{"compound": "Cd1 F8 Mg3", "space_group": "R-3m", "method": "ML-r2SCAN+U+rVV10", "effective mass of electrons in the (001) plane [m0]": 0.6}
{"compound": "Cd2 I9 Sn1 Tl3", "space_group": "P-3m1", "method": "ML-r²SCAN", "effective mass of electrons in the (001) plane [m0]": 0.3}
{"compound": "Cd1 Cl6 Cs1 In1", "space_group": "P312", "method": "ML-r2SCAN+rVV10", "effective mass of electrons in the (001) plane [m0]": 0.7}
{"compound": "F3 O3 Rb3 Se1", "space_group": "R3", "method": "ML-r²SCAN", "effective mass of electrons in the (001) plane [m0]": 0.8}